Lu2 Mo4 O15 [P21/c, no. 14], for T = 300 K by ML-r²SCAN+U => isotopically pure lattice thermal conductivity 1.19 W/m·K
Ag6 F8 Ni1 [R-3, no. 148], for T = 300 K by ML-r²SCAN+U => isotopically pure lattice thermal conductivity 0.89 W/m·K
Bi1 Cu1 P2 Te6 [R-3, no. 148], for T = 300 K by ML-r²SCAN+rVV10 => isotopically pure lattice thermal conductivity 0.86 W/m·K
Ge1 O5 Si1 Zn1 [Pc, no. 7], for T = 300 K by ML-r²SCAN+rVV10 => isotopically pure lattice thermal conductivity 7.3 W/m·K